{"formula": "Al₂Co₄IrV", "sg": "P-1", "xc": "ML-r2SCAN meta-GGA", "Poisson's ratio (μ)": 0.27}
{"formula": "Co₂Na₅O₅", "sg": "C2/c", "xc": "ML-r²SCAN+U shifted to the HSE06 gap", "η_max of an ideal 0.5 μm thick solar cell (direct transitions only) [%]": 3}